Estimated by a model fitted to DFT

1. fcc Cu (110) on a scheelite-type CaZnF₄ (001) substrate: ML-estimated r²SCAN+rVV10 (remark: this method failed a lab check: work of separation) work of separation per unit area 0.65 J m-2